Estimates for ideal, clean interfaces

compound	method	separation work [J m-2]
Pnnm InS(010) on P-421m BaTe3(100)	ML-predicted r²SCAN+rVV10	0.6
HfIr3 (100) [Pm-3m] on YbIn (111) [Pm-3m]	ML-predicted r²SCAN+rVV10	3.54